A fitted model's guesses for possibly hypothetical materials (not simulated directly).

We ran ML-r2SCAN on ZrAg deposited on Ga$_{2}$AsSb(001) and found that its interfacial energy is -0.68 J m-2.
We ran ML-r2SCAN on a WTc(001) slab (space group #129) and found that its workfunction is 3.92 eV.
When CeCrB$_{4}$ (space group #55) is calculated with ML-r2SCAN, the shear elastic modulus is 201 GPa.
When a C$_{14}$H$_{17}$NO$_{5}$(10$\bar{1}$) slab (space group #4) is calculated with ML-r2SCAN, the γ$_{surf}$ is 0.08 J m-2.
We ran ML-r2SCAN on SrIrGaN (space group P4/nmm) and found that its ħω_p is 4.84 eV.
When Mo$_{3}$SbSe$_{5}$ (space group #8) is calculated with ML-HSE06, the estimated bandgap is 0.13 eV.
When amorphous Se$_{53}$As$_{31}$In$_{16}$ is calculated with ML-r2SCAN+rVV10 (remark: a learned potential made the glass), the elastic modulus is 22.9 GPa.
When an AsH$_{22}$C$_{8}$NO$_{4}$(112) slab (space group #123) (from the bulk band edges) is calculated with ML-r2SCAN, the E$_{vac}$ − E$_{VBM}$ is 5.69 eV.
We ran ML-r2SCAN+rVV10 on C2/m NbAs$_{2}$(10$\bar{1}$) deposited on P6$_{3}$/mmc Cd(0001) (remark: this method failed a lab check) and found that its work of separation W$_{sep}$ is 0.96 J m-2.
When In0.3125Ga0.6875Sb/In0.25Al0.625Ga0.125Sb on InP(001) is calculated with ML-HSE06 + SOC (remark: this method failed a lab check), the valence-band offset (first layer minus the second layer) is 0.31 eV.
We ran ML-r2SCAN on amorphous Al$_{0.78}$Mg$_{0.22}$O$_{0.67}$N$_{0.48}$ (remark: a learned potential made the glass) and found that its static relative permittivity is 9.5.
We ran ML-HSE06 on Th$_{2}$Si$_{3}$Pt$_{5}$O$_{20}$ (space group #12) and found that its estimated bandgap is 3.25 eV.
When ZnBe$_{2}$S$_{3}$ (space group #9) is calculated with ML-r2SCAN, the m$_{h}$* is 0.76 m0.
When amorphous As$_{44}$Sb$_{21}$S$_{21}$Te$_{14}$ is calculated with ML-r2SCAN with HSE06's shift (remark: a learned potential made the glass; this method failed a lab check), the estimated Tauc gap is 0.79 eV.
We ran ML-r2SCAN with HSE06's shift on amorphous As3Se85Te12 (remark: a learned potential made the glass; this method failed a lab check) and found that its estimated Tauc gap is 1.17 eV.
When Cl substituting for O in HgCdO$_{2}$ (space group #166) is calculated with ML-r2SCAN with HSE06 band edges (remark: further charges may be stable), the ε(+/0) − E$_{v}$ is 1.77 eV.
When As$_{7}$Al$_{5}$ (space group #8) is calculated with ML-r2SCAN+rVV10, the heat of formation is -0.40 eV/atom.
When a BaTiO$_{3}$/Sr$_{0.5}$Ca$_{0.5}$Zr$_{0.25}$Sn$_{0.75}$O$_{3}$ heterostructure, strained to Sr$_{0.5}$Pb$_{0.5}$Sn$_{0.75}$Ti$_{0.25}$O$_{3}$ (001) is calculated with an ML model of a dielectric-dependent hybrid + SOC (remark: this method failed a lab check), the valence-band offset (first layer minus the second layer) is 0.98 eV.
We ran ML-r2SCAN with hybrid band edges on a-Ti$_{0.9}$Y$_{0.1}$Te$_{1.19}$N$_{0.51}$ deposited on GaN (remark: a learned potential made the glass; this method failed a lab check) and found that its conduction-edge offset (barrier for electrons) is 0.68 eV.
When SrNb$_{2}$O$_{6}$ (space group #60) is calculated with ML-r2SCAN, the incompressibility is 107 GPa.
We ran an ML model of a dielectric-dependent hybrid + SOC on a Pb$_{0.5}$Ba$_{0.5}$HfO$_{3}$/Pb$_{0.5}$Sr$_{0.5}$TiO$_{3}$ heterostructure, strained to KTa$_{0.5}$Sb$_{0.5}$O$_{3}$ (001) (remark: this method failed a lab check) and found that its valence-band offset (first layer minus the second layer) is -0.37 eV.
We ran ML-r2SCAN+rVV10 on amorphous Ga$_{0.56}$Sr$_{0.44}$O$_{0.32}$N$_{0.64}$ (remark: a learned potential made the glass) and found that its volumetric mass density is 4.90 g/cc.
We ran ML-r2SCAN+rVV10 with HSE06 band edges on Ni(001) bonded to AlN(11$\bar{2}$0) and found that its electron barrier height is 3.09 eV.
When Fm-3m ZrN(100) on P63/mmc GaSe(0001) is calculated with ML-r2SCAN+rVV10 with HSE06 band edges (remark: this method failed a lab check), the electron barrier height is 0.32 eV.
We ran ML-r2SCAN on D022 CrNi$_{3}$ and found that its ħω_p is 3.62 eV.
We ran ML-r2SCAN+rVV10 on RbTl$_{2}$Sb$_{2}$Br$_{9}$ (space group #164) and found that its estimated bandgap is 2.00 eV.
When K5NaEu12PbF36 (space group Pmm2) is calculated with ML-HSE06, the estimated bandgap is 0.46 eV.
We ran ML-r2SCAN on CrSn7O16 (space group R-3) and found that its heat of formation is -1.82 eV/atom.
When Tl$_{2}$CuCdF$_{6}$ (space group #12) is calculated with ML-HSE06, the estimated bandgap is 3.97 eV.
We ran ML-HSE06 on Tl2CePuP4 (space group P2/m) and found that its estimated bandgap is 0.00 eV.
When amorphous Si$_{0.68}$B$_{0.18}$Al$_{0.14}$O$_{1.48}$N$_{0.24}$ is calculated with ML-r2SCAN with HSE06's shift (remark: a learned potential made the glass; this method failed a lab check), the estimated Tauc gap is 6.18 eV.
We ran ML-r2SCAN on CaMn$_{2}$Al$_{5}$ (space group #71) and found that its ħω_p is 3.25 eV.